ML-r2SCAN+rVV10 predicts that amorphous Zr68Si32 oxide (remark: a learned potential made the glass) has a Young's modulus E of 110 GPa.